Estimates, from a fitted model

For each compound: ML-estimated elastic modulus [GPa]; ML-estimated formation enthalpy [eV/atom]
Rh7Ni6: 260 0.01
NbNd3SeO6: 150 -3.34
Ca2Li2Ge6O15: 100 -2.33
Tb2Ni1.78Au0.94Hg0.06 (P4/mbm): 100 -0.59
Y0.7Zr0.3O1.926: 210 -3.79
Co3Ge2: 200 -0.21
EuFe2P1.9As0.1: 140 -0.91
Sn0.0531Ti0.8319Cr0.112O0.0018: 130 -0.11
TiB3Ni6: 280 -0.45
hexagonal Rh0.19Fe1.81In (P-62m): 140 -0.04
Pd2YCS2: 90 -0.84
V2TeHf2C3: 250 -0.80
CoCr2: 270 0.05
MgNi2RuSb2 (F-43m): 140 -0.32
La0.9Nd0.1Si2: 110 -0.67
Fe3.2Zr0.8P0.95: 210 -0.53